* Sc$_2$Hf$_3$Ir$_3$Cu$_2$Ge$_2$Zn$_3$ in R3m: ML-r2SCAN formation energy -0.7 eV per atom
* GaAs$_{0.4375}$Sb$_{0.5625}$/In$_{0.5}$Ga$_{0.5}$As interface, coherently strained to (001)-oriented InP: ML-HSE06+SOC (remark: this method failed a lab check) valence band offset (GaAs$_{0.4375}$Sb$_{0.5625}$ relative to In$_{0.5}$Ga$_{0.5}$As) 0.4 eV
* V3Ir in Pm-3n: ML-r²SCAN, quasi-harmonic to first order mean linear thermal expansion coefficient at 300 K from r2SCAN 6 ppm/K
* Pd$_4$Ag$_7$Au intermetallic in P-1: ML-r²SCAN+rVV10 free-carrier plasma frequency 6.0 eV